## Rb4CdNp3O12 in No. 229
ML-HSE06 results
electronic dielectric constant: 4.13

## BiNbO4 in P-1
ML-r2SCAN results
electronic contribution to the dielectric constant from r2SCAN: 5.76

## ordered Na0.5Li0.5O in No. 194
ML-HSE06, on the structure from r2SCAN+rVV10 results
electronic contribution to the relative permittivity at the HSE06 level: 2.53

## Y3Sn2BiTe8 in No. 8
ML-r2SCAN results
electronic dielectric constant: 13.8

## ordered Ba1.5Ca0.5ScBiO6 in No. 146
ML-HSE06 results
electronic dielectric constant: 4.31

## AgCl in No. 154
ML-r2SCAN results
electronic contribution to the dielectric constant from r2SCAN: 4.36

## TlI3 in No. 62
ML-HSE06 results
electronic dielectric constant: 6.31

## ZnN2 in No. 33
ML-r2SCAN results
electronic dielectric constant: 4.41